- NiAl(110) deposited on ReO$_{3}$(110) (rhenium trioxide structure): ML-r2SCAN+rVV10 metal–substrate distance 1.2 angstrom
- Cr(110) deposited on Ni$_{2}$Si(100) (Co2Si structure): ML-r2SCAN+rVV10 metal–substrate distance 1.8 angstrom
- CuAu(101) deposited on Zr-terminated SrZrO$_{3}$(101) (orthorhombic perovskite structure): ML-r2SCAN+rVV10 metal–substrate distance 2.2 angstrom
- Ce(001) deposited on TaSi$_{2}$(10−11) (C40 structure): ML-r2SCAN+rVV10 metal–substrate distance 1.7 angstrom
- CuPd(110) deposited on NaTaO$_{3}$(120) (orthorhombic perovskite structure): ML-r2SCAN+rVV10 metal–substrate distance 1.7 angstrom
- Au(001) deposited on SrHfO$_{3}$(001) (orthorhombic perovskite structure): ML-r2SCAN+rVV10 metal–substrate distance 2.1 angstrom
- Ni(001) deposited on Pd$_{2}$Si(0001) (Fe2P structure): ML-r2SCAN+rVV10 metal–substrate distance 1.7 angstrom
- CuAu(101) deposited on Sn-terminated Zr$_{2}$SnC(0001) (211 MAX structure): ML-r2SCAN+rVV10 metal–substrate distance 2.4 angstrom
- Cu(111) deposited on YTaO$_{4}$(−111) (M′-fergusonite structure): ML-r2SCAN+rVV10 metal–substrate distance 1.9 angstrom
- Sb(0001) deposited on CaMoO$_{4}$(112) (scheelite structure): ML-r2SCAN+rVV10 metal–substrate distance 2.0 angstrom
- Co(0001) deposited on Mo-terminated Mo$_{2}$B(001) (CuAl2 structure): ML-r2SCAN+rVV10 metal–substrate distance 2.1 angstrom
- TiN(001) deposited on Sn-terminated SrSnO$_{3}$(010) (orthorhombic perovskite structure): ML-r2SCAN+rVV10 metal–substrate distance 2.0 angstrom
- Rh(111) on Al-ended AlB2(0001) (aluminium diboride structure): ML-r2SCAN+rVV10 metal–substrate distance 1.9 angstrom
- Rh(001) deposited on MoN(10−10) (δ-MoN structure): ML-r2SCAN+rVV10 metal–substrate distance 1.6 angstrom
- Sb(0001) deposited on Ti-terminated Ti$_{5}$Si$_{3}$(0001) (Mn5Si3 structure): ML-r2SCAN+rVV10 metal–substrate distance 1.5 angstrom
- Ir(111) deposited on Sb$_{2}$O$_{3}$(100) (valentinite structure): ML-r2SCAN+rVV10 metal–substrate distance 2.2 angstrom
- Co(0001) deposited on TeO$_{2}$(101) (paratellurite structure): ML-r2SCAN+rVV10 metal–substrate distance 1.8 angstrom
- Ca(111) deposited on LaScO$_{3}$(100) (orthorhombic perovskite structure): ML-r2SCAN+rVV10 metal–substrate distance 1.6 angstrom
- TiAl(101) deposited on HfN(001) (rock salt structure): ML-r2SCAN+rVV10 metal–substrate distance 2.3 angstrom
- Ba(110) deposited on V-terminated V$_{3}$Si(001) (A15 structure): ML-r2SCAN+rVV10 metal–substrate distance 2.4 angstrom
- Ni(111) deposited on ZnO(10−10) (wurtzite structure): ML-r2SCAN+rVV10 metal–substrate distance 2.0 angstrom
- Rh(111) deposited on TiSi-terminated Ti$_{5}$Si$_{3}$(0001) (Mn5Si3 structure): ML-r2SCAN+rVV10 metal–substrate distance 1.7 angstrom
- TiN(001) deposited on SnO$_{2}$(100) (rutile structure): ML-r2SCAN+rVV10 metal–substrate distance 1.8 angstrom
- Ti(0001) deposited on ZrO$_{2}$(001) (baddeleyite structure): ML-r2SCAN+rVV10 metal–substrate distance 1.2 angstrom
- CuAu(101) on Mo2B(101) (CuAl2 structure): ML-r2SCAN+rVV10 metal–substrate distance 1.9 angstrom
- Al$_{3}$Sc(111) deposited on C(111) (diamond structure): ML-r2SCAN+rVV10 metal–substrate distance 2.1 angstrom
- Ir(111) deposited on Co-terminated CoSi(111) (FeSi structure): ML-r2SCAN+rVV10 metal–substrate distance 1.6 angstrom
- Rh(001) deposited on Ti-terminated Ti$_{2}$SC(0001) (211 MAX structure): ML-r2SCAN+rVV10 metal–substrate distance 2.1 angstrom
- Bi(0001) on HfSi2(101) (C49 structure): ML-r2SCAN+rVV10 metal–substrate distance 2.2 angstrom
- Nb(110) deposited on GeO$_{2}$(100) (rutile structure): ML-r2SCAN+rVV10 metal–substrate distance 1.2 angstrom
- Pb(001) deposited on CaF$_{2}$(111) (fluorite structure): ML-r2SCAN+rVV10 metal–substrate distance 3.1 angstrom
- Cd(0001) deposited on ZrSi(210) (FeB structure): ML-r2SCAN+rVV10 metal–substrate distance 2.3 angstrom